Predictions of a model fitted to DFT for materials that may not exist

Ra4CdHg3F16 (space group C2) by ML-r2SCAN -> CBM effective mass 0.64 m0
Ca3BN3 (space group P4/mmm) by ML-r2SCAN -> orientation-averaged linear expansion coefficient α(300 K) 12.2 ppm/°C
O (space group Fd-3m) by ML-HSE06 -> optical permittivity ε_opt 2.61
solid solution of gallium in copper at a temperature of 750 K by ML-r2SCAN -> free energy of grain boundary segregation -0.22 eV
Hf3Sb2O (space group Immm) by ML-r2SCAN -> shear modulus 38.9 GPa
Th4NpTl4SiS14 (space group P1) by ML-r2SCAN -> estimated energy gap 1.34 eV
R-3m Sr3V2O8(0001)/P-3m1 Mg3Sb2(0001) heterojunction by ML-r2SCAN+rVV10 with HSE06 band edges -> valence band offset (film relative to the substrate) -4.57 eV
Ba2InAsS5 (space group P21/c) by ML-DD-r2SCANH with spin-orbit coupling -> estimated energy gap 3.47 eV
TiGa3–SiGe(100) interface by ML-r2SCAN with HSE06 band edges (remark: this method failed a lab check) -> Schottky barrier to the conduction band 0.57 eV
MnSb2Se4 (space group C2/m), (010) surface by ML-r2SCAN+rVV10 -> E_surf 0.43 J/m²
B20H18CdN8O10 (space group P-1) by ML-HSE06 -> estimated energy gap 5.51 eV
AlF3 (space group P1) by ML-HSE06 -> estimated energy gap 10.07 eV